Estimated by a model fitted to DFT

Within estimated r²SCAN+rVV10, tetragonal TaO2(100) on a rhombohedral NiS(02-21) substrate is found to have an ideal work of separation of 1.1 J m⁻².

Within estimated r²SCAN+rVV10, P-3m1 Ni2In3(01-11) on R-3c Ni3C(10-14) is found to have an ideal work of separation of 3.4 J m⁻².